Estimated by a model fitted to DFT

diamond cubic Si (Fd-3m), interstitial Fe next to interstitial vanadium (V, which isn't a vacancy) by ML-HSE06 hybrid DFT => binding energy (positive if they attract) (between neutral defects) 0.74 eV
β-Ga2O3, complex of F at an O site and an O atom occupying a Ga site by surrogate HSE06 => binding energy when E_F lies at mid-gap 0.66 eV